{"compound": "NiCoSi2O6", "space_group": "C2/c", "method": "ML-r2SCAN+U", "electron effective mass [m_e]": 27.7}